# Properties predicted by machine learning for real and hypothetical materials

When orthorhombic Ir1 Pd4 Ti3 (Pmma, No. 51) is calculated with ML-r²SCAN, the cohesive energy is 5.33 eV per atom. We ran ML-r²SCAN on tetragonal Ru3 Ti2 Zr1 (P4/mmm, No. 123) and found that its cohesive energy is 6.44 eV per atom. When Si2As2O7 (P3) is calculated with ML-r²SCAN, the cohesive energy is 5.35 eV per atom. When rhombohedral Mg1 Se18 Sn9 (R-3m, No. 166) is calculated with ML-r²SCAN+rVV10, the cohesive energy is 3.41 eV per atom. When hexagonal Ca3 Ga1 N3 (P6_3/m, No. 176) is calculated with ML-r²SCAN, the cohesive energy is 4.31 eV per atom. We ran ML-r²SCAN on rhombohedral ordered LuI0.5Br2.5 (R3m, No. 160) and found that its cohesive energy is 4.03 eV per atom. When K3PdF6 (P21/c) is calculated with ML-r²SCAN, the cohesive energy is 3.64 eV per atom. When Rb2Na4N12O9 (P21) is calculated with ML-r²SCAN+rVV10, the cohesive energy is 4.07 eV per atom.